At the ML-r2SCAN+D3 level, melt-quenched amorphous Sb12Se88 (remark: a learned potential made the glass) shows a formation energy of 0.0 eV/atom.